Machine-learning estimates, not calculations

When I41/amd Sn(101) on P63/mmc AuSn(0001) is calculated with surrogate r2SCAN+rVV10, the interface separation energy is 1.82 J m⁻².
We ran surrogate r2SCAN+rVV10 on P63/mcm Hf5Al3N(0001) on P63/mmc RhTe(10-11) and found that its interface separation energy is 3.59 J m⁻².
When the cubic ZrMo2(111)/tetragonal Hf2Ge(112) interface is calculated with surrogate r2SCAN+rVV10, the interface separation energy is 5.29 J m⁻².
When Ca(001) in contact with Ti2N(111) is calculated with surrogate r2SCAN+rVV10 (remark: this method has passed no lab check, and failed one on pairs that react), the work of interfacial separation per unit area is 1.58 J m⁻².
We ran surrogate r2SCAN+rVV10 on the bcc Ta(110)/tetragonal CrO2(110) interface and found that its interface separation energy is 3.87 J m⁻².
We ran surrogate r2SCAN+rVV10 on the hexagonal Zn(0001)/pyrochlore Gd2Ti2O7(100) interface (remark: this method failed a lab check: work of separation) and found that its interface separation energy is 0.56 J m⁻².
When the cubic VH2(111)/C15 YNi2(111) interface is calculated with surrogate r2SCAN+rVV10, the interface separation energy is 2.66 J m⁻².
We ran surrogate r2SCAN+rVV10 on the tetragonal CoPt(001)/tetragonal PrSF(001) interface (remark: this method failed a lab check: work of separation) and found that its interface separation energy is 2.17 J m⁻².
When the cubic Ca3SnO(110)/cubic BaSnO3(110) interface is calculated with surrogate r2SCAN+rVV10, the interface separation energy is 1.54 J m⁻².
When the tetragonal Cu2CdSiTe4(103)/hexagonal LiO(0001) interface is calculated with surrogate r2SCAN+rVV10, the interface separation energy is 0.52 J m⁻².
We ran surrogate r2SCAN+rVV10 on the monoclinic HfS3(001)/cubic FeSi(110) interface and found that its interface separation energy is 1 J m⁻².
When F-43m YPtSb(110) on P42/mnm ZnF2(110) is calculated with surrogate r2SCAN+rVV10, the interface separation energy is 1.32 J m⁻².
We ran surrogate r2SCAN+rVV10 on Pmc21 AlInN2(100) [wurtzite (11-20)] on R-3c LaAlO3(10-14) and found that its interface separation energy is 2.29 J m⁻².
We ran surrogate r2SCAN+rVV10 on the orthorhombic ZnSb(010)/cubic Ge(100) interface and found that its interface separation energy is 1.1 J m⁻².
When the L12 HfIr3(110)/trigonal SrMg2As2(0001) interface is calculated with surrogate r2SCAN+rVV10 (remark: this method failed a lab check: work of separation), the interface separation energy is 2.99 J m⁻².
When the cubic CoSi2(111)/hexagonal NbSi2(0001) interface is calculated with surrogate r2SCAN+rVV10, the interface separation energy is 3.02 J m⁻².
We ran surrogate r2SCAN+rVV10 on the hexagonal Hf5Si3(0001)/hexagonal TlInS2(0001) interface (remark: this method failed a lab check: work of separation) and found that its interface separation energy is 1.68 J m⁻².
We ran surrogate r2SCAN+rVV10 on the tetragonal CuAl2(101)/fcc Al(111) interface and found that its interface separation energy is 2.08 J m⁻².
When Cmcm ScSi(010) on Fm-3m ScS(100) is calculated with surrogate r2SCAN+rVV10, the interface separation energy is 0.96 J m⁻².
We ran surrogate r2SCAN+rVV10 on the tetragonal W5Si3(110)/orthorhombic ZrPtGe(001) interface and found that its interface separation energy is 4.01 J m⁻².
When the cubic ScSb(100)/rhombohedral PdCoO2(01-12) interface is calculated with surrogate r2SCAN+rVV10, the interface separation energy is 2.05 J m⁻².
When the trigonal TiTe2(0001)/Ruddlesden-Popper Ca3Ti2O7(110) interface is calculated with surrogate r2SCAN+rVV10 (remark: this method failed a lab check: work of separation), the interface separation energy is 0.31 J m⁻².
We ran surrogate r2SCAN+rVV10 on the fcc Ag(111)/α-NdB3O6(10-1) interface (remark: this method failed a lab check: work of separation) and found that its interface separation energy is 0.54 J m⁻².
When the hexagonal Pm(0001)/orthorhombic Ag3Sn(001) interface is calculated with surrogate r2SCAN+rVV10, the interface separation energy is 2.41 J m⁻².
We ran surrogate r2SCAN+rVV10 on the hexagonal SrPd5(10-10)/fcc Cu(100) interface and found that its interface separation energy is 3.35 J m⁻².
When Pnma Ir2Si(001) on P63/mmc MgMoN2(0001) is calculated with surrogate r2SCAN+rVV10 (remark: this method failed a lab check: work of separation), the interface separation energy is 2.48 J m⁻².
When the hexagonal AuSn(0001)/tetragonal TiAl3(112) interface is calculated with surrogate r2SCAN+rVV10, the interface separation energy is 2.53 J m⁻².
We ran surrogate r2SCAN+rVV10 on the fcc Pt(110)/oP10-CrB4(001) interface and found that its interface separation energy is 4.36 J m⁻².
When Ag(001) on NiGe(011) (MnP structure) is calculated with surrogate r2SCAN+rVV10 (remark: this method has passed no lab check, and failed one on pairs that react), the work of interfacial separation per unit area is 1.96 J m⁻².
We ran surrogate r2SCAN+rVV10 on the cubic MgAu(110)/orthorhombic CaTiO3(100) interface (remark: this method failed a lab check: work of separation) and found that its interface separation energy is 1.21 J m⁻².
When the hexagonal Tm(0001)/hexagonal Dy(0001) interface is calculated with surrogate r2SCAN+rVV10, the interface separation energy is 2.4 J m⁻².
When the monoclinic PbTi3O7(100)/perovskite YScO3(100) interface is calculated with surrogate r2SCAN+rVV10, the interface separation energy is 1.49 J m⁻².